Machine-learning estimates for known or invented materials (not first-principles results):

Q: What does ML-HSE06+SOC give for the In0.9375Ga0.0625As0.9375Sb0.0625/In0.25Al0.75As0.4375Sb0.5625 heterojunction on a (001) GaSb substrate (remark: this method failed a lab check)?
A: The valence band step from the second layer to the first layer is 0.0 eV.

Q: What does ML-HSE06+SOC give for Al0.5Ga0.5Sb/In0.25Al0.75As on AlSb(001) (remark: this method failed a lab check)?
A: The valence band step from the second layer to the first layer is 0.5 eV.

Q: What does ML-HSE06+SOC give for the GaSb/In0.5Al0.5As0.375P0.625 heterojunction on a (001) GaSb substrate (remark: this method failed a lab check)?
A: The valence band step from the second layer to the first layer is 0.8 eV.

Task: estimate the ML-HSE06+SOC result for the Al0.5Ga0.5As0.875Sb0.125/Al0.9375In0.0625As heterojunction on a (001) Ge0.96875Sn0.03125 substrate (remark: this method failed a lab check).
Answer: valence band step from the second layer to the first layer 0.4 eV

Task: estimate the ML-HSE06+SOC result for In0.8125Ga0.1875As0.9375P0.0625/In0.6875Ga0.3125As0.4375P0.5625 on In0.125Al0.875P(110) (remark: this method failed a lab check).
Answer: valence band step from the second layer to the first layer 0.4 eV

Task: estimate the ML-HSE06+SOC result for the Ga0.6875In0.3125As/Ga0.625Al0.375Sb heterojunction on a (001) GaAs substrate (remark: this method failed a lab check).
Answer: valence band step from the second layer to the first layer -0.9 eV

Q: What does ML-HSE06+SOC give for InAs/In0.1875Al0.75Ga0.0625As0.625Sb0.375 on In0.49Ga0.51As(110) (remark: this method failed a lab check)?
A: The valence band step from the second layer to the first layer is 0.1 eV.

Task: estimate the ML-HSE06+SOC result for the Ge0.40625Si0.59375/Si0.21875Ge0.75Sn0.03125 heterojunction on a (001) Ge substrate (remark: this method failed a lab check).
Answer: valence band step from the second layer to the first layer -0.2 eV